A fitted model's guesses for possibly hypothetical materials (not simulated directly):

[ML-r²SCAN] Sr3YCu2 in Pmc21: reflectance (633 nm) = 61.9 %